Estimated by a model fitted to DFT

| formula | space group | system | method | remark | result |
|---|---|---|---|---|---|
| monoclinic HfO2 | P21/c, #14 | nearest-neighbor Fe_{Hf}–F_{O} pair | ML-estimated DFT-HSE06 | - | binding energy (positive if they attract) (between neutral defects) 4.89 eV |
| 4H-SiC | - | nearest-neighbor Te_{C}–Co_{Si} pair | ML-predicted DFT-HSE06 | shallow levels aren't counted | transition level above valence band (+2/+1) 0.32 eV |